About these data: all values are estimated by a machine-learned model of the named method and are neither calculated nor measured. Some random noise has been added.

When an extra Cr atom between lattice sites with a single Ag interstitial as its nearest neighbour in Si (remark: all defects neutral) is treated with ML-estimated HSE06, the defect-defect binding energy is 0.6 eV.
The ML-estimated r2SCAN prediction for the relaxed work of separation (cost per unit area of detaching the film, with the impurity on the more favourable face) of a layer of Sr(111) on a substrate of TaN-ended ε-Fe2N-type Ta2N(-12-11) with 4.9e14 atoms/cm² of B sandwiched between them (remark: not checked against measurements) is about 2.3 J/m².
For NiAl(110) deposited over Mg at a dose of 5.5e14 cm^-2 on HfO2(111) (baddeleyite structure) (remark: not checked against measurements), we find the ML-estimated r2SCAN relaxed film-substrate work of separation to be about 0.9 J/m².
We report the ML-estimated r2SCAN interface segregation energy (lowest-energy interface site minus semiconductor bulk site) for Sn substituting for Ge at the Ge(001) face beneath a layer of V3Si (remark: an idealized interface) as -0.8 eV.
The table lists the ML-estimated HSE06 binding energy (drop in energy from two distant neutral defects to one neutral pair) for interstitial Zn and substitutional Sb on the Si site on neighbouring sites in silicon as about 0.4 eV.
Within the ML-estimated HSE06 approximation, the pair binding energy (energy of the isolated neutral defects minus that of the neutral pair) for the Pd adatom as a nearest neighbour of the Cl-on-Se substitution in monolayer MoSe2 takes the value 0.79 eV.
ML-estimated r2SCAN puts the solute segregation energy (energy with the dopant at its preferred interface site less that with it in the semiconductor) for the In_Si substitutional defect at the interface of Si(111) with an overlayer of Ti3Pt5 (relaxed from COD 1522192) (remark: an idealized interface) at -1.0 eV.
[ML-estimated HSE06] The defect-pair binding energy (all species neutral, positive for attraction) for one Li atom in an interstitial position paired with an extra Ta atom between lattice sites at nearest-neighbour distance in TiO2 (I41/amd) is about 0.44 eV.
In the ML-estimated HSE06 description of an extra S atom between lattice sites and Pt occupying one Zr site on neighbouring sites in zircon, ZrSiO4, the binding energy (drop in energy from two distant neutral defects to one neutral pair) is 3.1 eV.
The ML-estimated HSE06 result for the pair stabilization energy (energy saved by combining two neutral defects into a neutral complex) of a defect pair in bulk 2H-WSe2 with C at an interstitial site next to a single As atom replacing Se is about 1.3 eV.
Here the segregation energy (minimum dopant energy over interface sites minus its energy within the semiconductor) for the La (fcc)/Si(001) interface with the Fe_i defect (remark: an idealized interface) is given by ML-estimated r2SCAN as about -2.2 eV.
The ML-estimated r2SCAN prediction for the relaxed separation energy per unit area of TiN(110) (rock salt structure) covered first with 0.55 ML of N and then with Ag(111) (remark: not checked against measurements) is 0.9 J/m2.
With the ML-estimated r2SCAN functional, the solute segregation energy (energy with the dopant at its preferred interface site less that with it in the semiconductor) for Zn at a site normally held by Si where Cd meets SiGe(110) (remark: an idealized interface) works out to about -0.9 eV.
Evaluating the relaxed interfacial work of separation for W(110) deposited over 6.5 Mg atoms per square nanometre on fluorite-type ThO2(111) (remark: this method failed a lab check: a work of adhesion's change between two substrates) with ML-estimated r2SCAN+rVV10 gives 1.6 J/m2.
